{"formula": "Zr6RuAl2", "sg": "P-62m", "xc": "ML-r2SCAN", "R at the reflectance dip [%]": 48.7}
{"formula": "TiRhAgZn", "sg": "P4mm", "xc": "ML-r2SCAN", "R at the reflectance dip [%]": 45.4}
{"formula": "Sc2ZrCuO", "sg": "P4/mmm", "xc": "ML-r2SCAN", "R at the reflectance dip [%]": 47.7}
{"formula": "BaYPd2As2", "sg": "P63/mmc", "xc": "ML-r2SCAN", "R at the reflectance dip [%]": 30.1}
{"formula": "TiTa2Zn", "sg": "Immm", "xc": "ML-r2SCAN", "R at the reflectance dip [%]": 48.9}
{"formula": "Sc8Nb8Pd8Pt7Rh", "sg": "R-3m", "xc": "ML-r2SCAN", "R at the reflectance dip [%]": 44.9}
{"formula": "ReMn3As4", "sg": "Pm", "xc": "ML-r2SCAN", "R at the reflectance dip [%]": 42.7}
{"formula": "Mo3PtAs", "sg": "I4/mcm", "xc": "ML-r2SCAN", "R at the reflectance dip [%]": 55.7}